Surrogate-model predictions

monoclinic hafnium(IV) oxide, defect pair of a Cu interstitial and substitutional Li on the Hf site by estimated DFT-HSE06 => E$_{bind}$ (energy released on pairing) for Li$_{\mathrm{Hf}}$[−2] + Cu$_{\mathrm{i}}$[+2] → (Li$_{\mathrm{Hf}}$-Cu$_{\mathrm{i}}$)[0] 2.95 eV
4H-carborundum, defect pair of substitutional Ge on the C site and substitutional Ga on the Si site by ML-predicted DFT-HSE06 (remark: shallow levels aren't counted) => ε(+1/0) − E$_{v}$ 0.3 eV